# ML estimates for real and hypothetical materials

formula; theory; remark; effective work function [eV]
crystalline ReNb on amorphous ZrO2 with 2 O/nm² between them; ML-r2SCAN meta-GGA; "a learned potential made the glass; this method failed a lab check"; 3.92
film of IrPt on a-Al2O3, with 7 interfacial O atoms per nm²; ML-r2SCAN meta-GGA; "a learned potential made the glass; this method failed a lab check"; 6.49
film of crystalline Ti3MoN4 on a-HfSiO4, with 7 interfacial O atoms per nm²; ML-r2SCAN meta-GGA; "a learned potential made the glass; this method failed a lab check"; 5.92
film of Au3Sr on a-Al2O3; ML-r2SCAN meta-GGA; "a learned potential made the glass; this method failed a lab check"; 3.59
largely disordered Be3Pt on amorphous HfO2 with 7 O/nm² between them; ML-r2SCAN meta-GGA; "a learned potential made the glass; this method failed a lab check"; 3.91
film of crystalline NbZrN2 on a-Al2O3; ML-r2SCAN meta-GGA; "a learned potential made the glass; this method failed a lab check"; 4.08
Co3Al on amorphous SiO2; ML-r2SCAN meta-GGA; "a learned potential made the glass; this method failed a lab check"; 4.11
film of AlCd on a-ZrO2, with 7 interfacial O atoms per nm²; ML-r2SCAN meta-GGA; "a learned potential made the glass; this method failed a lab check"; 3.84
crystalline TaScN2 on amorphous HfO2 with 7 O/nm² between them; ML-r2SCAN meta-GGA; "a learned potential made the glass; this method failed a lab check"; 4.38
film of Al3Y on a-Al2O3, with 4.5 interfacial O atoms per nm²; ML-r2SCAN meta-GGA; "a learned potential made the glass; this method failed a lab check"; 3.48
film of ZnSr on a-Al2O3; ML-r2SCAN meta-GGA; "a learned potential made the glass; this method failed a lab check"; 3.26
film of Zr3Tl on a-ZrO2; ML-r2SCAN meta-GGA; "a learned potential made the glass; this method failed a lab check"; 3.71
WZr on amorphous Al2O3 with 2 O/nm² between them; ML-r2SCAN meta-GGA; "a learned potential made the glass; this method failed a lab check"; 3.75
film of TaCa on a-Al2O3; ML-r2SCAN meta-GGA; "a learned potential made the glass; this method failed a lab check"; 3.26
film of MgTi on a-HfO2; ML-r2SCAN meta-GGA; "a learned potential made the glass; this method failed a lab check"; 3.34
film of TcZr on a-Al2O3; ML-r2SCAN meta-GGA; "a learned potential made the glass; this method failed a lab check"; 3.74
film of Sb3Pb on a-HfSiO4; ML-r2SCAN meta-GGA; "a learned potential made the glass; this method failed a lab check"; 4.42
film of AlZn on a-Al2O3; ML-r2SCAN meta-GGA; "a learned potential made the glass; this method failed a lab check"; 3.70
film of Sb3Bi on a-HfO2; ML-r2SCAN meta-GGA; "a learned potential made the glass; this method failed a lab check"; 4.47
crystalline Ag3Ti on amorphous Al2O3 with 7 O/nm² between them; ML-r2SCAN meta-GGA; "a learned potential made the glass; this method failed a lab check"; 5.03
film of Rh3Re on a-SiO2; ML-r2SCAN meta-GGA; "a learned potential made the glass; this method failed a lab check"; 4.48
TlV on amorphous ZrO2; ML-r2SCAN meta-GGA; "a learned potential made the glass; this method failed a lab check"; 4.01
film of crystalline Tc3Ta on a-HfO2; ML-r2SCAN meta-GGA; "a learned potential made the glass; this method failed a lab check"; 4.12
film of crystalline Hf3NbC4 on a-HfO2; ML-r2SCAN meta-GGA; "a learned potential made the glass; this method failed a lab check"; 4.18
crystalline VC on amorphous ZrO2 with 7 O/nm² between them; ML-r2SCAN meta-GGA; "a learned potential made the glass; this method failed a lab check"; 4.18
film of In3Al on a-HfO2; ML-r2SCAN meta-GGA; "a learned potential made the glass; this method failed a lab check"; 3.74
film of crystalline HfLa on a-ZrO2; ML-r2SCAN meta-GGA; "a learned potential made the glass; this method failed a lab check"; 3.51
film of largely disordered CaMo on a-HfO2, with 2 interfacial O atoms per nm²; ML-r2SCAN meta-GGA; "a learned potential made the glass; this method failed a lab check"; 3.37
film of GaPt on a-Al2O3, with 2 interfacial O atoms per nm²; ML-r2SCAN meta-GGA; "a learned potential made the glass; this method failed a lab check"; 4.87
film of crystalline VN on a-Al2O3, with 4.5 interfacial O atoms per nm²; ML-r2SCAN meta-GGA; "a learned potential made the glass; this method failed a lab check"; 5.59
film of crystalline TaVC2 on a-HfO2, with 2 interfacial O atoms per nm²; ML-r2SCAN meta-GGA; "a learned potential made the glass; this method failed a lab check"; 5.02
film of Sb3Ru on a-ZrO2; ML-r2SCAN meta-GGA; "a learned potential made the glass; this method failed a lab check"; 4.69